Values estimated by a neural network for real and hypothetical materials.

monoclinic CsGaBr3 in P21/c by ML-r2SCAN+rVV10 => hole mass 4 m₀
trigonal V10Si6N in P-31m by ML-r²SCAN => B0 214 GPa
β-Al0.5In0.25Ga1.25O3/β-Al0.75In0.25GaO3 on β-AlGaO3(010) by an ML model of a dielectric-dependent hybrid + SOC (remark: this method failed a lab check) => valence-band offset (first layer minus the second layer) 0.1 eV
glassy In-Hf-O (cation ratio In:Hf = 62:38) by ML-r2SCAN+rVV10 (remark: a learned potential made the glass) => formation energy per atom -2.6 eV atom⁻¹
cubic InP(111)A with a trigonal CaCd2As2(0001) overlayer, coincidence cell 2 by ML-r2SCAN+rVV10 (remark: this method failed a lab check) => work of separation 1.0 J m-2
trigonal LiZnInF6 in P321 by ML-HSE => predicted band gap Eg 6.5 eV
Ti3Ir on H-terminated diamond(001) by ML-r²SCAN => specific interface energy γi 2.2 J m-2
glassy Mg36.2Ca7.2Zr4.8O49.2N2.6 by ML-r2SCAN+rVV10 (remark: a learned potential made the glass) => mass density 3.3 g/cm³
a-SiO2/a-HfO2 interface with Y–Ag oxide interlayer (cation ratio 75:25) by ML-r²SCAN (remark: a learned potential made the glass; this method failed a lab check; the HfO2 is largely crystalline) => gate threshold voltage shift -0.70 V
Ca3TiCo2GeSb2O14 in I4/m by ML-HSE => predicted band gap Eg 3.4 eV
orthorhombic Ru4V3 in Pnma, neutral vacant vanadium site, μ_V at the V-rich limit by ML-r²SCAN => energy of formation 2.7 eV
triclinic V6In7Co3Pt8O44 in P1 by ML-r2SCAN+U, with HSE06's ε∞ => low-frequency dielectric constant 17
hexagonal AuSn(0001) with a hexagonal Nb2AlC(0001) overlayer by ML-r2SCAN+rVV10 (remark: this method failed a lab check) => work of separation 3.4 J m-2
NaLi2NbS4 in I-42m by ML-r2SCAN+rVV10 => effective mass of electrons 1.3 m₀
Sr3SnOSe4 in Pna21, Sr and Se on each other's sites, charge: 0 by ML-r²SCAN => site-exchange energy for two neighboring atoms 5.5 eV
trigonal Np2N2Se in P-3m1 by ML-HSE => electronic part of the relative permittivity (εel) 10
CrNiSiO4 in P-62m by ML-HSE => predicted band gap Eg 3.5 eV
orthorhombic LiSi2P3 (021) surface in Cmc21 by ML-r2SCAN+rVV10 => surface energy per unit area 0.9 J m-2
tetragonal Sr2GaSbO6 in I4/m, hydrogen in an interstitial position by ML-r2SCAN with HSE06 band edges (remark: further charges may be stable) => (0/+) donor level above the valence band 3.2 eV
glassy Si27.1Sr7.9Al2.6O54.9N7.5 by ML-r²SCAN (remark: a learned potential made the glass) => formation energy per atom -2.8 eV atom⁻¹
triclinic LiCaBO3 in P-1 by ML-r²SCAN (remark: without LO-TO splitting) => highest optical phonon frequency at Γ 1317 cm-1
hexagonal ZrS2 in P63/mmc, hydrogen in an interstitial position by ML-r2SCAN+rVV10 with HSE06 band edges (remark: further charges may be stable) => (0/+) donor level above the valence band 1.7 eV
rock-salt KF(100) with a trigonal Ni2In3(10-10) overlayer by ML-r2SCAN+rVV10 (remark: this method failed a lab check) => work of separation 0.4 J m-2
P63/mmc InGaO3(10-12) on I222 Ag2BaSnSe4(010) by ML-r2SCAN+rVV10 with HSE06 band edges => valence-band offset (film minus the substrate) -3.5 eV